Machine-learning estimates for possibly hypothetical materials (not simulated directly):

glassy Hf–Si–Ta–O (15.9 at.% Hf, 11.7 at.% Si, 4.9 at.% Ta and 67.5 at.% O) by ML-r2SCAN+rVV10 (remark: a learned potential made the glass) -> ΔEf -3.30 eV/atom
glassy InTeS (atomic ratio In:Te:S = 34:34:32) by ML-r2SCAN+rVV10 (remark: a learned potential made the glass) -> ΔEf -0.40 eV/atom
amorphous Hf45Ti29Zr26 oxide by ML-r2SCAN+rVV10 (remark: a learned potential made the glass) -> ΔEf -3.60 eV/atom
glassy Nb–Si–La–O (19 at.% Nb, 9.2 at.% Si, 2.4 at.% La and 69.4 at.% O) by ML-r2SCAN+rVV10 (remark: a learned potential made the glass) -> ΔEf -2.95 eV/atom